Compound, Symmetry, Theory, Remark, Result
Sn5W2, R-3m, ML-r2SCAN+rVV10, -, modulus of rigidity 41.7 GPa
Gd3Lu4ScH8O8, P-1, ML-r2SCAN and HSE06, -, total (electronic + ionic) dielectric constant 14.9
2L-CoC2N2S2, -, ML-r2SCAN+rVV10, this method failed a lab check, reversible work of separation per unit interface area 0.219 J/m²
CaSc2Zr3N6(10-1), "C2/m, monoclinic", ML-DFT-r2SCAN, -, work function Φ 1.90 eV